Predictions of a model fitted to DFT for possibly hypothetical materials (not calculations)

compound & space group & method & remark & result \\
\hline
a-Al26.8B8.2Zn4.5Ba1.6O58.8 & - & ML-r2SCAN with HSE06's shift & a learned potential made the glass; this method failed a lab check & estimated Tauc gap 5.2 eV \\
Tb3La2C6 & No. 176 & ML-r2SCAN & - & bulk elastic modulus 89 GPa \\
As3Se2 & No. 12 & ML-r2SCAN & - & bulk elastic modulus 18 GPa \\
B21H15FO2I & No. 4 & ML-r2SCAN+rVV10 & - & effective hole mass 14 m_0 \\
amorphous B51Ti30Cu12Ta7 oxide & - & ML-r2SCAN+rVV10 & a learned potential made the glass & ΔE_f -2.7 eV atom⁻¹ \\
ML MoSSe (Se side down)/IrO2 (110) interface & - & ML-r2SCAN+rVV10 with HSE06 band edges & this method failed a lab check & electron injection barrier 1.7 eV \\
holmium orthovanadate & No. 2 & ML-r2SCAN & - & static ε_r 13 \\
2L-Ca3Cu2O4Br2 & - & ML-r2SCAN+rVV10 & this method failed a lab check & work of separation W_sep 0.30 J/m2 \\
Zr6CO2 & No. 162 & ML-r2SCAN & - & bulk elastic modulus 153 GPa \\
Li2ZrO3 & C2/m & ML-DD-r2SCANH with spin-orbit coupling & - & estimated E_gap 7.1 eV \\
β-Al0.25In0.25Ga1.5O3/β-Al1.5In0.25Ga0.25O3 heterojunction (substrate: β-Al0.5Ga1.5O3(010)) & - & an ML model of a dielectric-dependent hybrid+SOC & this method failed a lab check & conduction band lineup (second layer measured from the first layer) 1.0 eV \\
Tl2UO2S2 & No. 45 & ML-r2SCAN & - & E_f -1.7 eV atom⁻¹ \\
Ca3Cu3Al8 & C2/m & ML-r2SCAN & - & E_f -0.3 eV atom⁻¹ \\
cubic LaSb (100)/cubic Ni3Ge (111) interface & - & ML-r2SCAN+rVV10 & this method failed a lab check & W_sep 2.0 J/m2 \\
amorphous Hf93Mg7 oxynitride with 35% N & - & ML-r2SCAN+rVV10 & a learned potential made the glass & ΔE_f -3.0 eV atom⁻¹ \\
amorphous Al47Ta35Si12Ti6 oxide & - & ML-HSE06 & a learned potential made the glass & estimated E_g including tail states 4.7 eV \\